Learned estimates of DFT results for possibly hypothetical materials (not calculations)

We ran ML-r²SCAN on Ge3N5Y in #33 and found that its electronic dielectric permittivity ε_el (r2SCAN meta-GGA) is 5.47.